Within ML-HSE06 on a learned potential's paths, silver vacancy diffusion in Ag2MgSiSe4 (Pmn2_1) (ion charge: 1, path: the easiest) is found to have a diffusion barrier of 0.47 eV.
Within ML-r2SCAN on a learned potential's paths, migration of the lanthanum interstitial in La5Ir2In (I4/mcm) (path: the easiest) is found to have a diffusion barrier of 0.24 eV.
Oxygen vacancy diffusion in Bi2O3 (bismuth(III) oxide) (R-3m) (ion charge: -2, path: the easiest) was studied in ML-r2SCAN+rVV10 on a learned potential's paths, where its diffusion barrier equals 0.60 eV.
Within ML-HSE06 on a learned potential's paths, P migration by the vacancy mechanism in CrSn3(PO4)6 (R3) (charge: 2, path: the easiest) is found to have a diffusion barrier of 2.02 eV.
Migration of the nickel interstitial in Ni3Se2 (trinickel diselenide) (R32) (ion charge: 2, path: the easiest) was studied in ML-HSE06 on a learned potential's paths, where its diffusion barrier equals 0.68 eV.
Migration of the selenium interstitial in Ce2MnSe4 (P2_1) (path: the easiest) was studied in ML-r2SCAN+rVV10 on a learned potential's paths, where its diffusion barrier equals 0.52 eV.
Migration of the copper interstitial in Na2CeCu2Se4 (C2/m) (ion charge: 2, path: the easiest) was studied in ML-HSE06 on a learned potential's paths, where its diffusion barrier equals 0.25 eV.
Within ML-r2SCAN on a learned potential's paths, O migration by the vacancy mechanism in HfPd3O8 (P1) (charge: -2, path: the easiest) is found to have a diffusion barrier of 1.42 eV.
Silver vacancy diffusion in O4H12AgSnS5 (Cc) (ion charge: 1, path: the easiest) was studied in ML-HSE06 on a learned potential's paths, where its diffusion barrier equals 0.55 eV.
Oxygen vacancy diffusion in VO2 (vanadium dioxide) (Pnma) (path: the easiest) was studied in ML-r2SCAN+U on a learned potential's paths, where its diffusion barrier equals 0.41 eV.
Within ML-HSE06 on a learned potential's paths, migration of the barium interstitial in BaGaSiBiB2O9 (P2_1/c) (ion charge: 2, path: the easiest) is found to have a diffusion barrier of 1.11 eV.
Within ML-r2SCAN on a learned potential's paths, oxygen vacancy diffusion in BaMgNi2O6 (R-3) (ion charge: -2, path: the easiest) is found to have a diffusion barrier of 1.47 eV.